Approximate values from a learned model for possibly hypothetical materials (not first-principles results).

With ML-r2SCAN+rVV10, we obtain for a-B6Se94 (remark: a learned potential made the glass) a ⟨CN⟩ of 2.2.

With ML-r2SCAN+rVV10, we obtain for a-P34Sb30Te36 (remark: a learned potential made the glass) a ⟨CN⟩ of 2.7.

With ML-r2SCAN+rVV10, we obtain for amorphous Ge30Sb11Se39Te20 (remark: a learned potential made the glass) a ⟨CN⟩ of 2.7.

With ML-DFT-r2SCAN, we obtain for amorphous Co64Ta18Zr18 alloy (remark: a learned potential made the glass) a ⟨CN⟩ of 12.4.

Calculations on a-As18Se74Te8 with ML-r2SCAN+rVV10 (remark: a learned potential made the glass) yield a ⟨CN⟩ of 2.2.

Calculations on amorphous Al55B13Nb19Si13 alloy with ML-DFT-r2SCAN (remark: a learned potential made the glass) yield a ⟨CN⟩ of 10.7.

With ML-r2SCAN+rVV10, we obtain for a-Si–N–H (58 at.% Si, 36 at.% N and 6 at.% H, 2.984 g/cc) (remark: a learned potential made the glass; the potential biases the coordination) a ⟨CN⟩ of 3.6.

Calculations on amorphous B14Co77Mo9 alloy with ML-DFT-r2SCAN (remark: a learned potential made the glass) yield a ⟨CN⟩ of 12.3.